Predictions of a model fitted to DFT for real and hypothetical materials (not first-principles results)

melt-quenched amorphous P0.79La0.21Ox | ML-r2SCAN with HSE06's shift (remark: a learned potential made the glass; this method failed a lab check) | estimated band gap energy by the Tauc method: 6.95 eV
melt-quenched amorphous Se0.5Sb0.24Ga0.17Ge0.09 | ML-r2SCAN with HSE06's shift (remark: a learned potential made the glass; this method failed a lab check) | estimated band gap energy by the Tauc method: 0.95 eV
melt-quenched amorphous Zr0.8Hf0.1La0.1Ox | ML-r2SCAN with HSE06's shift (remark: a learned potential made the glass; this method failed a lab check) | estimated band gap energy by the Tauc method: 5.13 eV
amorphous Ge64Sc19Cu17 oxide | ML-r2SCAN with HSE06's shift (remark: a learned potential made the glass; this method failed a lab check) | estimated band gap energy by the Tauc method: 4.33 eV
amorphous Ge26Sb21Te24Se29 | ML-r2SCAN with HSE06's shift (remark: a learned potential made the glass; this method failed a lab check) | estimated band gap energy by the Tauc method: 0.73 eV
amorphous Si69Y31 oxide | ML-r2SCAN with HSE06's shift (remark: a learned potential made the glass; this method failed a lab check) | estimated band gap energy by the Tauc method: 6.54 eV
melt-quenched amorphous Si0.77La0.14Al0.09Ox | ML-r2SCAN with HSE06's shift (remark: a learned potential made the glass; this method failed a lab check) | estimated band gap energy by the Tauc method: 6.64 eV
amorphous Ga12Ti71S17 | ML-r2SCAN with HSE06's shift (remark: a learned potential made the glass; this method failed a lab check) | estimated band gap energy by the Tauc method: 3.01 eV
melt-quenched amorphous Sn0.78Zn0.13Ga0.09Ox | ML-r2SCAN with HSE06's shift (remark: a learned potential made the glass; this method failed a lab check) | estimated band gap energy by the Tauc method: 2.21 eV
a-Pb0.57As0.23La0.2 | ML-r2SCAN with HSE06's shift (remark: a learned potential made the glass; this method failed a lab check) | estimated band gap energy by the Tauc method: 1.19 eV
melt-quenched amorphous silicon aluminum boron oxynitride (Si0.78Al0.14B0.08O1.698N0.128) | ML-r2SCAN with HSE06's shift (remark: a learned potential made the glass; this method failed a lab check) | estimated band gap energy by the Tauc method: 6.68 eV
amorphous Si54N24Ba22 oxynitride with 60% N | ML-r2SCAN with HSE06's shift (remark: a learned potential made the glass; this method failed a lab check) | estimated band gap energy by the Tauc method: 4.04 eV
amorphous Al42Hf21Ta20Si17 oxide | ML-r2SCAN with HSE06's shift (remark: a learned potential made the glass; this method failed a lab check) | estimated band gap energy by the Tauc method: 5.14 eV
a-Nb0.58Ga0.18Ge0.13As0.11 | ML-r2SCAN with HSE06's shift (remark: a learned potential made the glass; this method failed a lab check) | estimated band gap energy by the Tauc method: 2.76 eV
melt-quenched amorphous Zr0.51Hf0.33Ti0.16Ox | ML-r2SCAN with HSE06's shift (remark: a learned potential made the glass; this method failed a lab check) | estimated band gap energy by the Tauc method: 4.42 eV
amorphous La51Al28Ti13Nb8 oxide | ML-r2SCAN with HSE06's shift (remark: a learned potential made the glass; this method failed a lab check) | estimated band gap energy by the Tauc method: 4.74 eV
melt-quenched amorphous Bi0.67Pb0.24Ti0.09O1.43 | ML-r2SCAN with HSE06's shift (remark: a learned potential made the glass; this method failed a lab check) | estimated band gap energy by the Tauc method: 2.99 eV
melt-quenched amorphous Si0.46Mg0.3La0.24O1.58 | ML-r2SCAN with HSE06's shift (remark: a learned potential made the glass; this method failed a lab check) | estimated band gap energy by the Tauc method: 6.45 eV
amorphous Ta72Sr18Hf10 oxide | ML-r2SCAN with HSE06's shift (remark: a learned potential made the glass; this method failed a lab check) | estimated band gap energy by the Tauc method: 4.79 eV
amorphous Ta87Nb13 oxide | ML-r2SCAN with HSE06's shift (remark: a learned potential made the glass; this method failed a lab check) | estimated band gap energy by the Tauc method: 4.50 eV
melt-quenched amorphous W0.58Ge0.31Bi0.11O2.53 | ML-r2SCAN with HSE06's shift (remark: a learned potential made the glass; this method failed a lab check) | estimated band gap energy by the Tauc method: 4.16 eV
melt-quenched amorphous Si0.39Se0.31Ge0.3 | ML-r2SCAN with HSE06's shift (remark: a learned potential made the glass; this method failed a lab check) | estimated band gap energy by the Tauc method: 1.08 eV
melt-quenched amorphous Sb0.44Se0.28Ti0.15Si0.13 | ML-r2SCAN with HSE06's shift (remark: a learned potential made the glass; this method failed a lab check) | estimated band gap energy by the Tauc method: 0.83 eV
melt-quenched amorphous Se0.5Si0.35Sb0.15 | ML-r2SCAN with HSE06's shift (remark: a learned potential made the glass; this method failed a lab check) | estimated band gap energy by the Tauc method: 1.54 eV